A fitted model's guesses (not calculations)

Calculations on Cu3Au(111) in contact with molybdenum disilicide-type WSi2(110) with ML-r2SCAN+rVV10 (remark: this method failed a lab check) yield a reversible work per unit area to separate the interface into two free surfaces of 3.08 J/m2.
With ML-r²SCAN, we obtain for KPu(VO4)2 in R-3 an electron band mass of 8.4 m0.
Calculations on 2L-As2SO6 with ML-r2SCAN+rVV10 (remark: this method failed a lab check) yield an energy per unit area required to separate the layers of 0.315 J/m2.
With ML-r2SCAN+rVV10, we obtain for amorphous Sr0.58Si0.42O0.964N0.304 (remark: a learned potential made the glass) a formation energy per atom of -2.74 eV per atom.
With ML-r²SCAN, we obtain for TaZr6Al5 in Cmmm a bulk modulus B of 116 GPa.
Calculations on amorphous (SiO2)0.45(MgO)0.42(SrO)0.13 with an ML model of a learned potential yield a density (d) of 2.94 g/cm^3.
Calculations on Co(0001) on YAlO3(001) (orthorhombic perovskite structure) with ML-r2SCAN+rVV10 with HSE06 band edges yield an electron barrier height of 3.40 eV.
With ML-r2SCAN with HSE06 band edges, we obtain for In2AsP(110) with a Ru2B3 overlayer (remark: this method failed a lab check) an electron barrier height of -0.21 eV.
Calculations on In3Ga3P2S3O3 in Pmn21 with ML-HSE06, on the structure from r2SCAN+rVV10 yield an ε∞ (HSE06) of 5.36.
With ML-r2SCAN+rVV10 with HSE06 band edges, we obtain for ML BiOCl contacted by ZrTe2 (remark: this method failed a lab check) an electron barrier height of 0.32 eV.
With ML-r²SCAN, we obtain for the (10-10) surface of YNiAl in P-62m an electron work function of 3.00 eV.
Calculations on GaSi4SbP2 in I-42m with ML-r2SCAN+rVV10 yield an electron band mass of 0.33 m0.